Estimates for ideal, clean interfaces

Q: What does ML-estimated r2SCAN+rVV10 give for MoO3 (100) (Pnma) on top of BaSiN2 (010) (Cmce)?
A: The ideal work of separation is 0.98 J/m^2.

Task: estimate the ML-estimated r2SCAN+rVV10 result for Hf2S (0001) (P63/mmc) on top of ZnTe (111)A (F-43m) (remark: this method failed a lab check: work of separation).
Answer: ideal work of separation 1.99 J/m^2